In0.5Ga0.5As0.1875P0.8125/AlAs heterostructure on a (001) GaP substrate by ML-HSE06+SOC (remark: this method failed a lab check) => conduction band offset of AlAs with respect to In0.5Ga0.5As0.1875P0.8125 -0.3 eV
SrCa2Al2N4 (strontium calcium aluminum nitride) (Pnna), neutral N monovacancy, at the N-rich extreme by ML-r²SCAN => E_f 4.5 eV